Estimated by a model fitted to DFT

Formula & Method & Remark & Interfacial cleavage energy [J/m²] \\
\hline
La (001)/LiNbO$_3$ (11$\bar{2}$0) interface & estimated r2SCAN+rVV10 & this method failed a lab check: a work of adhesion's change between two substrates & 1.84 \\